Surrogate-model predictions

ML-predicted r2SCAN+rVV10 run on cubic MgAg(100) with a hexagonal PdTe(10-10) overlayer finished: work of separation W_sep = 1.49 J/m²